compound & space group & functional & remark & highest optical phonon frequency at Γ [cm⁻¹] \\
\hline
Ba2Cd3SO11 & P21 & ML-r²SCAN & without LO-TO splitting & 1054 \\
monoclinic Ca7Mo4O19 & #12 & ML-r²SCANh & without LO-TO splitting & 905 \\
monoclinic SnSiS4 & #12 & ML-r²SCAN+rVV10 & without LO-TO splitting & 504 \\
TlCaIO6 & P-31c & ML-r²SCAN & without LO-TO splitting & 703 \\
rhombohedral Ba2Hf7O16 & #148 & ML-HSE06 & without LO-TO splitting & 792 \\
rhombohedral AgTaO3 (silver tantalate) & #161 & ML-HSE06 & without LO-TO splitting & 950 \\
monoclinic DyVO4 (dysprosium vanadate) & #14 & ML-r²SCAN & without LO-TO splitting & 933 \\
MgMn2WO6 & P21/c & ML-PBEsol+U & without LO-TO splitting & 807 \\
orthorhombic V3GaC & #63 & ML-r²SCAN & without LO-TO splitting & 704 \\
triclinic Na4Bi4O8N4H4·4H2O & #2 & ML-r²SCAN & without LO-TO splitting & 3775 \\
rhombohedral Na3Co3MnO8 & #166 & ML-PBEsol+U & without LO-TO splitting & 597 \\
tetragonal Ca2TaNF6 & #129 & ML-r²SCANh & without LO-TO splitting & 871 \\
triclinic C16H11ClOSe & #2 & ML-r²SCAN & without LO-TO splitting & 3067 \\
orthorhombic Al(SeO3)F & #65 & ML-r²SCAN & without LO-TO splitting & 895 \\
rhombohedral K2Co3P5ClO16 & #160 & ML-r²SCAN+U & without LO-TO splitting & 1262 \\
monoclinic MnGa2S4 (manganese thiogallate) & #6 & ML-r²SCAN+rVV10 & without LO-TO splitting & 403 \\
SrAgBiO3 & P1 & ML-r²SCAN & without LO-TO splitting & 586 \\
monoclinic Na5PaO5 & #12 & ML-r²SCAN & without LO-TO splitting & 598 \\
rhombohedral RaSiO3 & #166 & ML-r²SCANh & without LO-TO splitting & 790 \\
orthorhombic Sr2FeScO5 & #36 & ML-r²SCAN+U & without LO-TO splitting & 678 \\
LiCdAsO4 & Pnma & ML-r²SCAN+rVV10 & without LO-TO splitting & 882 \\
orthorhombic CuAlSeS & #24 & ML-r²SCAN & without LO-TO splitting & 423 \\
hexagonal Ti2SbP & #194 & ML-r²SCAN & without LO-TO splitting & 405 \\
monoclinic AlNbO4 (aluminum niobate) & #9 & ML-r²SCAN & without LO-TO splitting & 903 \\